# Machine-learning estimates

crystal; symmetry; case; functional; remark; result
CaLiMg3N4Y; Pc; -; ML-r2SCAN+rVV10; -; energy separation to the next conduction band 0.43 eV
InLaO6P2; R-3m; -; ML-r2SCAN meta-GGA; -; r²SCAN bandgap excluding SOC 3.50 eV
Ag4Al3GeSr2; P-4m2; -; ML-r2SCAN meta-GGA; -; reflectance at 633 nm 72.0 %
AlCdSSb; R3m; -; ML-GW (G0W0 from r2SCAN); -; predicted direct band gap with SOC 1.16 eV
La4OS2Ti; P2/m; -; ML-r2SCAN meta-GGA; -; √⟨v_F²⟩ 2.82 ×10⁵ m/s
Ca3Hg3O6Zr; Pm; T = 300 K; ML-r2SCAN meta-GGA; -; v_median of heat-carrying phonons 2.15 km/s
N24H37TlCl4O10; P-1; -; ML-r2SCAN+rVV10; -; calculated density 2.23 g cm⁻³
amorphous Si–O–N (39.7 at.% Si, 22.3 at.% O and 38 at.% N); -; -; ML-r2SCAN+rVV10; a learned potential made the glass; mean bond length ⟨d⟩ 1.707 Å
Ba5Ga5Sn; P-6m2; -; ML-r2SCAN meta-GGA; -; imaginary dielectric function ε_2(633 nm) 20.1
Sr3P2Ga7; R-3m; -; ML-r2SCAN meta-GGA; -; absorption cross section per unit volume of a small sphere in water from 400 to 700 nm 15.4 μm²/μm³
MnO27W9Zn2; Cc; -; ML-r2SCAN meta-GGA; -; Pugh's ductility index (B/G) 1.92
IrMnNb; Imma; -; ML-r2SCAN meta-GGA; -; maximum local spin magnetic moment μ_spin within a sphere 3.08 μB
Br3Dy; Cmcm; -; ML-r2SCAN+rVV10 and r2SCAN; -; m_pol (holes) 1.83 m₀
YGa3S6; R-3; Hf on Y's site; ML-HSE06 hybrid DFT; further charges may be stable; donor ionization energy (+1/0) 0.30 eV
Ca2KN4Tc; Pmn2_1; -; ML-DD-r2SCANH; -; lowest direct band-to-band transition energy minus band gap in DD-r2SCANH 0.028 eV
As2CuLaZn; P3m1; -; ML-r2SCAN meta-GGA; -; ΔE(VB1–VB2) 0.000 eV